Machine-learning estimates, not calculations

When Nb migration by the interstitial mechanism in ZrO2 (space group P21/c) (monoclinic, charge +5) is calculated with surrogate r²SCAN, the migration barrier is 2.15 eV. When interstitial Hf diffusion in ordered zincblende In$_{0.5}$Ga$_{0.5}$As (q=+4) is calculated with ML-r²SCAN, the migration barrier is 1.69 eV. We ran ML-predicted HSE on Hf-vacancy-assisted migration of Hf-site Re in polar orthorhombic hafnium(IV) oxide (q=-1) and found that its migration barrier is 3.14 eV. When Ni-vacancy-assisted migration of Ni-site W in fluorite-type nickel disilicide is calculated with ML-estimated r²SCAN, the migration barrier is 3.3 eV. We ran ML-estimated r²SCAN on S migration by the vacancy mechanism in CdTe (space group F-43m) (zinc-blende, on Te's site, paired with a vacancy of Te, charge 0) and found that its migration barrier is 1.57 eV. We ran ML-estimated r²SCAN on interstitial Na diffusion in bixbyite yttrium sesquioxide (q=+1) and found that its migration barrier is 1.36 eV. We ran ML-HSE on interstitial Ta diffusion in zincblende zinc monosulfide (q=+1) and found that its migration barrier is 1.23 eV. We ran estimated r²SCAN on interstitial Mo diffusion in bixbyite scandium sesquioxide (q=0) and found that its migration barrier is 2.06 eV.